Estimates for ideal, clean interfaces

## tetragonal CuInSe2(103) with a hexagonal TaS2(0001) overlayer
ML-r2SCAN+rVV10 results
remark: this method failed a lab check: work of separation
work of separation per unit area: 0.37 J/m2

## quartz-type AlAsO4(0001) with a L12 NbRh3(111) overlayer
ML-r2SCAN+rVV10 results
remark: this method failed a lab check: work of separation
work of separation per unit area: 1.95 J/m2

## cubic YSe(100) with an orthorhombic PdSi(011) overlayer
ML-r2SCAN+rVV10 results
work of separation per unit area: 1.8 J/m2

## VSi2(11−21) covered by Rh(111)
ML-r2SCAN+rVV10 results
remark: this method has passed no lab check, and failed one on pairs that react
interface separation energy: 5.14 J/m2

## I-4 Ni3P(110) on P-3m1 CaMg2As2(0001)
ML-r2SCAN+rVV10 results
remark: this method failed a lab check: work of separation
work of separation per unit area: 1.33 J/m2

## Fe2P-type Pd2Si(11-21) with a delafossite PtCoO2(0001) overlayer
ML-r2SCAN+rVV10 results
work of separation per unit area: 5.02 J/m2

## orthorhombic La3TaO7(100) with a tetragonal Mo2B(001) overlayer
ML-r2SCAN+rVV10 results
remark: this method failed a lab check: work of separation
work of separation per unit area: 1.1 J/m2

## chalcopyrite AgAlTe2(110) with a cubic TiRu(110) overlayer
ML-r2SCAN+rVV10 results
remark: this method failed a lab check: work of separation
work of separation per unit area: 2.23 J/m2